Machine-learning estimates, not calculations

We ran surrogate r2SCAN+rVV10 on the ZrTe (10-11)/Cu3Au (110) interface and found that its separation work is 2.72 J/m².
When the V (110)/CoGa3 (100) interface is calculated with surrogate r2SCAN+rVV10, the separation work is 3.73 J/m².
When Fd-3m ZrMo2(100) on Fd-3m LaPt2(110) is calculated with surrogate r2SCAN+rVV10, the separation work is 3.74 J/m².
We ran surrogate r2SCAN+rVV10 on the hexagonal CdSe (10-10)/SrGeO3 (10-1) interface and found that its separation work is 0.53 J/m².
When the FePt (101)/HoTl (110) interface is calculated with surrogate r2SCAN+rVV10, the separation work is 3.07 J/m².
When TiAl (101) bonded to LaPO4 (010) (monazite type) is calculated with surrogate r2SCAN+rVV10 (remark: this method failed a lab check: a work of adhesion's change between two substrates), the ideal work of separation (W_sep) is 1.04 J/m².
We ran surrogate r2SCAN+rVV10 on the NbC (100)/Cr3Si (100) interface and found that its separation work is 3.78 J/m².
When the Be (10-10)/Hf (10-11) interface is calculated with surrogate r2SCAN+rVV10, the separation work is 3.8 J/m².
We ran surrogate r2SCAN+rVV10 on the W2C (111)/β-MoTe2 (001) interface and found that its separation work is 1.72 J/m².
We ran surrogate r2SCAN+rVV10 on the PbSe (100)/LaOBr (001) interface and found that its separation work is 0.44 J/m².
When the Nb (110)/Hf5Ge3 (10-10) interface is calculated with surrogate r2SCAN+rVV10, the separation work is 4.43 J/m².
We ran surrogate r2SCAN+rVV10 on P-3m1 TiTe2(0001) on Fd-3m MgCu2(111) and found that its separation work is 1.2 J/m².
When P63/mmc Cr2AlC(0001) on P63/mmc Li3As(10-10) is calculated with surrogate r2SCAN+rVV10 (remark: this method failed a lab check: work of separation), the separation work is 1.74 J/m².
We ran surrogate r2SCAN+rVV10 on the SnO2 (100)/BiTaO4 (110) interface and found that its separation work is 1.78 J/m².
We ran surrogate r2SCAN+rVV10 on the Au (110)/AlB2-type YSi2 (11-20) interface and found that its separation work is 2.24 J/m².
We ran surrogate r2SCAN+rVV10 on the ScB2 (11-20)/LiOH (001) interface (remark: this method failed a lab check: work of separation) and found that its separation work is 1.03 J/m².